GdLaO₃ in Pnma by ML-hybrid DFT (HSE06) => clamped-ion polarisability 9 Å³ per formula unit
ZrTi2Pd in P4/mmm by ML-DFT (r2SCAN) => interband part of Im ε(ω) at a photon energy of 0.75 eV 61
Y2In4SiGa3 in P-4m2 by ML-DFT (r2SCAN) => electrical resistivity times electron MFP 20 ×10⁻¹⁶ Ω m²
K₄MnBr₆ in R3̄c by ML-r²SCAN+U+rVV10 => vibrational free energy F_vib at T = 600 K -236 meV per atom
Ga3InSe6 in Cmc21 by ML-r²SCAN + SOC => conduction-band spin splitting 0 meV
BaNiCuRh in R3m by ML-DFT (r2SCAN) => interband part of Im ε(ω) at a photon energy of 1.5 eV 21
Ba₆La₈ScCNO₁₆ in R3̄m by ML-DFT (r2SCAN) => phonon band center 219 cm-1
Zr₂Ti₂MnCoRh₃ in Cmmm by ML-DFT (r2SCAN) => electrical resistivity times electron mean free path (ρ·λ) for transport along the best axis 13 ×10⁻¹⁶ Ω m²